Surrogate-model predictions

Pt (100)/NiAl (110) by ML-r2SCAN+rVV10 -> ideal work of separation 4.66 J/m²
Cmce Ga(001) on R-3m RbLaO2(10-14) by ML-r2SCAN+rVV10 (remark: this method failed a lab check: work of separation) -> ideal work of separation 0.79 J/m²
Nb3Ge (111)/Nb3Au (111) by ML-r2SCAN+rVV10 -> ideal work of separation 4.71 J/m²
Al(111) on Al2SiO5(001) (andalusite structure) by ML-r2SCAN+rVV10 (remark: this method failed a lab check: a work of adhesion's change between two substrates) -> ideal work of separation 0.83 J/m²
Au (111) in contact with B-type pentoxide-structured Ta2O5 (100) by ML-r2SCAN+rVV10 (remark: this method failed a lab check: a work of adhesion's change between two substrates) -> ideal work of separation 0.59 J/m²
Nb (110) in contact with Si-terminated A15-structured Mo3Si (110) by ML-r2SCAN+rVV10 (remark: this method has passed no lab check, and failed one on pairs that react) -> ideal work of separation 4.11 J/m²
Ta2C (10-10)/TiAl3 (001) by ML-r2SCAN+rVV10 -> ideal work of separation 5.28 J/m²
Ti2C (111)/HgIn (10-14) by ML-r2SCAN+rVV10 -> ideal work of separation 2.81 J/m²
TaN (11-20) [P-6m2]/VB (010) by ML-r2SCAN+rVV10 -> ideal work of separation 5.21 J/m²
SiC2N4 (100)/Sr4As2O (001) by ML-r2SCAN+rVV10 -> ideal work of separation 0.69 J/m²
PtSi (100)/SiSe2 (010) by ML-r2SCAN+rVV10 (remark: this method failed a lab check: work of separation) -> ideal work of separation 0.45 J/m²
Re (0001) in contact with rock salt-structured ZrN (110) by ML-r2SCAN+rVV10 (remark: this method has passed no lab check, and failed one on pairs that react) -> ideal work of separation 4.06 J/m²
PtSn2 (111)/YGe3 (001) by ML-r2SCAN+rVV10 -> ideal work of separation 1.23 J/m²
RuAl (110)/SrY2O4 (001) by ML-r2SCAN+rVV10 (remark: this method failed a lab check: work of separation) -> ideal work of separation 1.44 J/m²
Pm-3m ZrRu(110) on Pmn21 WTe2(001) by ML-r2SCAN+rVV10 -> ideal work of separation 1.71 J/m²
Pb (100)/WC (11-20) by ML-r2SCAN+rVV10 -> ideal work of separation 2.12 J/m²
BaO2 (110)/Na2Te (110) by ML-r2SCAN+rVV10 -> ideal work of separation 0.33 J/m²
ThRh3 (100)/Ba2NF (10-14) by ML-r2SCAN+rVV10 (remark: this method failed a lab check: work of separation) -> ideal work of separation 2.34 J/m²
CoSi (111)/TmIn3 (111) by ML-r2SCAN+rVV10 -> ideal work of separation 3.03 J/m²
P-3m1 Ni2In3(10-10) on Fm-3m MgS(100) by ML-r2SCAN+rVV10 (remark: this method failed a lab check: work of separation) -> ideal work of separation 0.63 J/m²
MoSi2 (101)/Pb (111) by ML-r2SCAN+rVV10 -> ideal work of separation 1.63 J/m²
PrSF (001)/Ca4Al6O13 (100) by ML-r2SCAN+rVV10 -> ideal work of separation 0.86 J/m²
NdHg (110)/Pd (110) by ML-r2SCAN+rVV10 -> ideal work of separation 4.01 J/m²
P4/mmm Sr2Nb5O9(001) on Pnnm CaCl2(010) by ML-r2SCAN+rVV10 (remark: this method failed a lab check: work of separation) -> ideal work of separation 0.82 J/m²